Machine-learning estimates, not calculations

Crystal & Space group & System & Functional & Result \\
\hline
monoclinic HfO2 & P21/c & Se on O's site next to Ti on Hf's site & surrogate HSE06 & binding energy (positive if they attract) (Se_O(+4) + Ti_Hf(0) → Se_O–Ti_Hf(+4)) 1.3 eV \\
4H-SiC & P63mc & Mg on Si's site next to Si on C's site & estimated HSE06 & binding energy (positive if they attract) (Mg_Si(+1) + Si_C(+1) + 3 h⁺ → Mg_Si–Si_C(+5)) 3.01 eV \\